# Values estimated by a neural network for real and hypothetical materials (not first-principles results)

When Al6Zn3Te13Se2 in C2, no. 5 is calculated with ML-r2SCAN, the formation energy is -0.5 eV/atom. When Mg2PbWO6 in P-1, no. 2 is calculated with ML-r²SCAN+U, the formation energy is -2.4 eV/atom. When Ta4AuSbC2 in P-6m2, no. 187 is calculated with ML-r2SCAN, the formation energy is -0.4 eV/atom. When Ce7YAlRh5 in R32, no. 155 is calculated with ML-r2SCAN, the formation energy is -0.6 eV/atom.